Compound  Symmetry  Theory  Remark  Result
amorphous Ti53W23Se19Nb5 oxide  -  ML-r2SCAN+rVV10  a learned potential made the glass  mean coordination of the cations 5.1
EuMgHg₁₀Se₄S₈  P1, no. 1  ML-r2SCAN+rVV10  -  magnetic moment 0.24 μB/atom